ML-r2SCAN+rVV10 gives monolayer PdSe2 on WSi2(110) an unrelaxed separation energy per unit area of 2.38 J m⁻².
ML-r2SCAN+rVV10 gives 1L-MoSSe (S side down) on an As (0001) electrode an unrelaxed separation energy per unit area of 0.28 J m⁻².